# Predictions of a model fitted to DFT for real and hypothetical materials (not calculations)

Crystal	Symmetry	System	Functional	Remark	Result
In6Al6SbAs11	P1	(13-1) facet	ML-r2SCAN+rVV10	-	surface energy per unit area 0.79 J/m2
cubic CoCr2O4(100) covered by tetragonal CaMoO4(001)	-	-	ML-r2SCAN+rVV10	this method failed a lab check	W_sep 2.07 J/m2